Surrogate-model predictions

cubic BAs (F-43m), F(i)-W(B) pair | ML-predicted DFT-HSE06 | complex binding energy (W(B)^{+} + F(i)^{-} ⇌ (W(B)–F(i))^{0}, positive if bound) 1.11 eV
cubic Y2O3 (Ia-3), Se on O's site next to interstitial C | ML-DFT-HSE06 | complex binding energy (Se(O)^{0} + C(i)^{0} ⇌ (Se(O)–C(i))^{0}, positive if bound) 0.53 eV
monoclinic HfO2 (P2_1/c), Mn(i)-Y(Hf) pair | ML-estimated DFT-HSE06 | complex binding energy (Y(Hf)^{-} + Mn(i)^{-} ⇌ (Y(Hf)–Mn(i))^{2-}, positive if bound) -0.02 eV
monoclinic ZrO2, Cr(i)-Ge(Zr) pair | estimated DFT-HSE06 | complex binding energy (Ge(Zr)^{0} + Cr(i)^{+} ⇌ (Ge(Zr)–Cr(i))^{+}, positive if bound) 0.76 eV
ordered Hf0.5Zr0.5O2 (Pc), W(Hf)-Ba(Zr) pair, compositionally ordered alloy | surrogate DFT-HSE06 | complex binding energy (Ba(Zr)^{2-} + W(Hf)^{2+} ⇌ (Ba(Zr)–W(Hf))^{0}, positive if bound) 1.1 eV
c-In2O3, O(i)-Si(O) pair | ML-DFT-HSE06 | complex binding energy (Si(O)^{2+} + O(i)^{0} ⇌ (Si(O)–O(i))^{2+}, positive if bound) 3.75 eV
α-quartz SiO2, Cu(i)-Vac(Si) pair | ML-DFT-HSE06 | complex binding energy (Vac(Si)^{2-} + Cu(i)^{+} ⇌ (Vac(Si)–Cu(i))^{-}, positive if bound) 5.23 eV
MgO (Fm-3m), Al on Mg's site next to C on O's site | ML-predicted DFT-HSE06 | complex binding energy (E_F = E_v + E_g/2, positive if bound) 0.87 eV